Throughout this document, values are a machine-learned model's estimates of what the named functional would produce, not calculations or measurements. Some random noise has been added.

System: Ge (Fd-3m) containing one vanadium atom in an interstitial position attached to a cluster of four Se substituted next to a vacancy (remark: all defects neutral); functional: surrogate HSE06; binding energy of the added interstitial: 1.6 eV.
Surrogate r2SCAN+rVV10 relaxed separation work (lower of the values for leaving the impurity on the film or on the substrate) for an interface holding S at a coverage of 0.62 ML between NiAl(110) and rhombohedral oxyfluoride-type YOF(0001) (remark: this method failed a lab check: a work of adhesion's change between two substrates): about 0.4 J/m².
Surrogate r2SCAN bulk-to-interface segregation energy for the P-on-Si substitution placed at the NbPt2-on-SiGe(110) interface (remark: an idealized interface): -1.10 eV.
System: the Pd_i defect added to a vacancy decorated with three Sb on adjacent substitutional sites in germanium (remark: all defects neutral); functional: surrogate HSE06; interstitial-to-cluster binding energy: 1.7 eV.
Going by surrogate r2SCAN, the interfacial dopant segregation energy for an interstitial Na atom located at the Si(001)/amorphous AlO1.29N0.14 boundary (remark: an idealized interface; a learned potential made the glass) should be -3.12 eV.
The surrogate HSE06 data give the pair binding strength (energy by which the neutral pair lies below its separate neutral constituents) for one Pd atom in an interstitial position captured by a single B vacancy in BAs (F-43m) as about 4.7 eV.
As for TiN(001) on CrB-type VB(111) with 13.3 atoms of H per square nanometre where the two meet (remark: not checked against measurements), the relaxed work of adhesion with surrogate r2SCAN comes out at 0.1 J/m².
Modelling Cu(001)/baddeleyite-type HfO2(-111) with 3/4 ML of Cl between film and substrate (remark: this method failed a lab check: a work of adhesion's change between two substrates) with surrogate r2SCAN+rVV10, one finds that the work of separation after relaxation is 1.1 J/m².
The predicted pair dissociation energy (energy needed to split the neutral pair into isolated neutral defects) for a defect pair in SiGe, ordered as zinc blende (the real alloy is random) with one Co atom in place of a host Si atom next to one Ag atom in place of a host Si atom, using surrogate HSE06, is about 0.3 eV.
Surrogate HSE06 defect-defect binding energy for one Zn atom in an interstitial position as a nearest neighbour of the F_O substitutional defect in rock-salt MgO (remark: all defects neutral): about 1.45 eV.
In the case of interstitial vanadium bound to a cluster of four Sb substituted next to a vacancy in germanium, the interstitial detachment energy (cost of moving the added interstitial far from the cluster, all species neutral) from surrogate HSE06 is 1.35 eV.
At the surrogate r2SCAN level, the relaxed separation work for the Nb(110)/zircon-type HfSiO4(101) boundary decorated with 6.9e14 Si atoms per square centimetre (remark: not checked against measurements) is about 0.9 J/m².
Based on surrogate r2SCAN, the segregation energy per dopant atom for the Hf5Ge3/Si(001) heterointerface hosting the Nb interstitial (remark: an idealized interface) is estimated at -3.83 eV.
Within surrogate HSE06, the incremental binding energy (separate cluster and interstitial minus the combined complex, all neutral) for an interstitial Hf atom trapped by a dopant-vacancy complex of composition Ga3V in germanium comes to 2.4 eV.
